Al$_3$O$_3$N in R-3m, N-on-O antisite (N$_\text{O}$); ML-r2SCAN with HSE06 band edges (remark: further charges may be stable); acceptor ionization energy (−1/0): 1.6 eV
Cd$_2$GeSiP$_4$ in I-4, Fe dopant on a Ge site (Fe$_\text{Ge}$); ML-HSE06 (remark: further charges may be stable); acceptor ionization energy (−1/0): 0.3 eV